monolayer HfSe2 on NbN(100)
functional: ML-r²SCAN+rVV10
rigid work of separation: 1.27 J/m^2

Ca2AgSn8(111) slab [No. 123]
functional: ML-r²SCAN
surface formation energy: 0.44 J/m^2

CaTaNbZnO8 [No. 65]
functional: ML-r²SCAN
shear modulus: 75 GPa

V5Co2Cu2Pt7(114) slab [No. 141]
functional: ML-r²SCAN
WF: 4.88 eV

ordered Zn0.2Cd0.8Te [No. 119], tellurium interstitial
functional: ML-r²SCAN+rVV10 with HSE06 band edges
remark: further charges may be stable
(+/0) defect level above the top of the valence band: 0.33 eV

Cs2CaLaCuSe4S3 [No. 164]
functional: ML-r²SCAN+rVV10
electron effective mass: 0.55 mₑ

NaErTe2 [No. 186]
functional: ML-r²SCAN+rVV10
bulk modulus: 34.9 GPa

Cu(100)/1L α-In2Se3 (tetrahedral In down) junction
functional: ML-r²SCAN+rVV10 with HSE06 band edges
remark: this method failed a lab check
n-type SBH: 0.21 eV